These calculated values have been blurred a little, so none is exact

Within approximate HSE06, the C-on-N substitution immediately neighbouring one Mg atom in place of a host Al atom in 2H-AlN (remark: C_N–Mg_Al(+5) can rearrange into a lower defect; C_N–Mg_Al(+5) may not be converged; C_N–Mg_Al(+4) can rearrange into a lower defect; C_N–Mg_Al(+4) may not be converged) is found to have a ε(+5/+4) above the valence band maximum of 0.01 eV. Within approximate HSE06, F at an interstitial site adjacent to a single H interstitial in monoclinic HfO2 (remark: F_i–H_i can rearrange into a lower defect) is found to have a 0/-2 charge-state transition energy above the VBM of 4.21 eV. Within approximate HSE06, the Cl_C-F_i pair in 4H-SiC is found to have an energy of the 0/-1 transition above the valence band top of 2.54 eV.